# Estimates from a network trained on simulations for possibly hypothetical materials (not simulated directly)

## Ba2Pt6ZnB (R-3m)
ML-r2SCAN results
C13: 92 GPa

## YRh2 (Fd-3m, no. 227)
ML-r2SCAN results
interband ε_2 at 3 eV: 14.2

## Au2PdAl (Fmmm, no. 69)
ML-r2SCAN results
interband ε_2 at 1.5 eV: 21.0

## TlSc3S5 (C2/m)
ML-r2SCAN+rVV10 shifted to the HSE06 gap results
index of refraction at 589 nm: 2.89

## AuRh4Zn2Si (P4/mmm, no. 123)
ML-r2SCAN results
spectral extent of optical hyperbolicity: 0.000 eV

## CoNi12Ge3 (P4/mmm, no. 123)
ML-r2SCAN results
volume magnetization μ_0M: 0.383 T

## Rb2HfO3 (Cmcm)
ML-r2SCAN shifted to the HSE06 gap results
index of refraction at 589 nm: 1.77

## Li4AgInGa2 (R-3m, no. 166)
ML-r2SCAN results
modulus of hydrostatic compression: 45 GPa

## RbSb2 (C2/m, no. 12), Se atom occupying a Sb lattice site
ML-r2SCAN+rVV10 with HSE06 band edges results
remark: further charges may be stable
donor level (+/0) below E_c: 0.69 eV

## NaLaTe2 (R-3m)
ML-r2SCAN+rVV10 shifted to the HSE06 gap results
ordinary index n_o at 589 nm (E ⊥ c): 2.94

## Co3Si10Ru3 (Amm2, no. 38)
ML-r2SCAN results
energy of the lowest plasmon mode: 21.7 eV

## LaAuSb (P63/mmc, no. 194)
ML-r2SCAN+rVV10 results
A^U: 0.30

## CsCu2Sc3O6 (Fmm2, no. 42)
ML-r2SCAN+rVV10 results
linear pressure coefficient of E_g: 8 meV/GPa

## Y6Si2SnTe3 (C2/m, no. 12)
ML-r2SCAN results
solar absorptivity of the opaque material: 60.4 %

## Ag3SnF7 (Cm, no. 8)
ML-GW (G0W0 from r2SCAN) results
predicted direct band gap: 3.60 eV

## ZrScSi6 (P4, no. 75)
ML-r2SCAN results
solar absorptivity of the opaque material: 40.5 %

## Cr3VO8 (R-3m, no. 166)
ML-r2SCAN results
cohesive energy per atom with spin-orbit coupling (SOC): 5.41 eV atom⁻¹

## MgAs2O5 (P-1, no. 2)
ML-HSE06 results
real part of the refractive index: 1.77

## Y2MnCo4Ni3Ge5As (Amm2)
ML-r2SCAN results
largest intraband plasma frequency: 2.84 eV

## Mo2Gd4O15 (P21)
ML-r2SCAN+U shifted to the HSE06 gap results
ideal solar cell efficiency for a 0.5 μm thick absorber with direct absorption only: 0.7 %

## Ti3OsC4 (C2/m, no. 12)
ML-r2SCAN results
reflectance at a wavelength of 550 nm: 47.8 %

## Sc24Te7H38Se7N2 (P-1, no. 2)
ML-r2SCAN with spin–orbit coupling results
band gap E_g including spin-orbit coupling (r2SCAN): 1.02 eV

## Sr2TcAgW3O15 (Amm2, no. 38)
ML-r2SCAN shifted to the HSE06 gap results
predicted E_onset − E_g: 0.125 eV

## K3La2YSe6 (C2/m, no. 12)
ML-r2SCAN+rVV10 results
predicted direct gap E_g,dir with spin-orbit coupling included: 2.70 eV